KMgDyO$_{3}$ has an ML-estimated static dielectric constant that is 13.5.
NiAgPO$_{4}$ has an ML-estimated static dielectric constant that is 9.2.
Sr$_{2}$DyTaO$_{6}$ has an ML-estimated static dielectric constant that is 27.9.